# Output of a DFT surrogate for known or invented materials

Formula, Space group, System, Functional, Remark, Result
orthorhombic Ta₃Mo₅ intermetallic, "Immm, orthorhombic", -, ML-optB86b-vdW, -, predicted E_gap 0.0 eV
rhombohedral Hf₂B₂N, "R3̄m, rhombohedral", -, ML-r²SCAN, -, free-carrier plasma frequency 5.8 eV
Pd3Au2Hg2Zn4, I4/mmm, (001) surface, ML-r²SCAN, -, r²SCAN adsorption energy of F 0.5 eV
rhodium, -, isolated Ba impurity, ML-r²SCAN, -, enthalpy of solution from the pure element 4.1 eV
Pm-3m MgAu(110) on P63mc AlN(11-20), -, -, ML-r2SCAN+rVV10 with HSE06 band edges, this method failed a lab check, ΦBn 2.9 eV
orthorhombic Sc(BiH₃)₂Cl₃, "Pbca, orthorhombic", -, ML-r2SCAN+rVV10, -, CBM effective mass 1.0 m_e
tetragonal FeLiIn intermetallic, "P4/nmm, tetragonal", "neutral Li vacancy defect (VLi), lithium chemical potential at its upper limit", ML-r²SCAN, -, formation energy 0.8 eV
glassy Te₄₃S₃₂Sr₁₉Ag₆, -, -, ML-r2SCAN+rVV10, a learned potential made the glass, Young's modulus 26 GPa
glassy B₂O₃/Y₂O₃-doped Al₂O₃ (11 mol% B₂O₃ and 6 mol% Y₂O₃), -, -, ML-r2SCAN+rVV10, a learned potential made the glass, E_form -3.2 eV atom⁻¹
amorphous Al0.5Y0.5O1.29N0.14 on Ga2AsP, -, -, ML-r2SCAN with hybrid band edges, a learned potential made the glass; this method failed a lab check, "conduction band offset (CBO, the insulator minus the semiconductor) 1.6 eV"
Mg5TaPd6, Immm, (123) surface, ML-r²SCAN, -, work function φ 4.2 eV
(010)-oriented triclinic potassium nickel oxide K₅Ni₆O₁₂ surface, "P1, triclinic", from the bulk band edges, ML-HSE06, -, ionization energy 4.4 eV